Surrogate-model predictions

[surrogate DFT (r2SCAN)] diamond-cubic C, Ti hopping between interstitial positions, +4 charge state: migration barrier = 2.59 eV
[ML-DFT (r2SCAN)] bixbyite Sc2O3, As hopping between interstitial positions, +1 charge state: migration barrier = 1.17 eV
[ML-predicted hybrid DFT (HSE06)] wurtzite BeO, diffusion of Be-site Fe via Be vacancies, -2 charge state: migration barrier = 2.13 eV
[ML-estimated DFT (r2SCAN)] zinc-blende ZnS, diffusion of Zn-site La via Zn vacancies, -1 charge state: migration barrier = 1.8 eV
[ML-predicted DFT (r2SCAN)] Cu2O [Pn-3m], Pt migration by the interstitial mechanism, cuprite, charge +2: migration barrier = 1.05 eV
[ML-DFT (r2SCAN)] bcc Ta, diffusion of Ta-site K via Ta vacancies: migration barrier = 1.4 eV
[ML-hybrid DFT (HSE06)] SiC [F-43m], Co migration by the interstitial mechanism, 3C, charge +3: migration barrier = 3.59 eV
[ML-predicted hybrid DFT (HSE06)] garnet Al5Y3O12, Pd hopping between interstitial positions, +2 charge state: migration barrier = 1 eV
[ML-estimated hybrid DFT (HSE06)] wurtzite AlN, diffusion of Al-site Hf via Al vacancies, -2 charge state: migration barrier = 2.74 eV
[ML-hybrid DFT (HSE06)] zinc-blende CdTe, Au hopping between interstitial positions, +1 charge state: migration barrier = 0.54 eV
[ML-estimated DFT (r2SCAN)] CaF2 [Fm-3m], Cr migration by the interstitial mechanism, fluorite-type, charge +1: migration barrier = 1.98 eV
[surrogate DFT (r2SCAN)] β-Si3N4, vanadium hopping between interstitial positions, neutral: migration barrier = 0.7 eV